Surrogate-model predictions for materials that may not exist:

ML-r2SCAN+rVV10 run on ZnMgInTe3 [P1, No. 1] finished: average electron effective mass = 0.46 mₑ